Estimates from a network trained on simulations for materials that may not exist (not first-principles results):

Mg3Co2Si3Ge9P7 in P-43m, #215 | ML-DFT (r2SCAN) | plasma frequency 1.60 eV
Pd6InSb in Pmm2, #25 | ML-DFT (r2SCAN) | plasma frequency 4.60 eV